Estimated by a model fitted to DFT

[ML-predicted r2SCAN] orthorhombic hafnium oxide HfO2 in Pca2_1, diffusion of O-site P via O vacancies, polar orthorhombic, q = +1: migration barrier = 1.75 eV
[ML-estimated HSE06] 4H-CSi in P6_3mc, Sr-C pair (Sr(C)–C(Si)): E_bind for C(Si) (q = 0) + Sr(C) (q = 0) -> (C(Si)–Sr(C)) (q = 0) (positive = bound) = 2.63 eV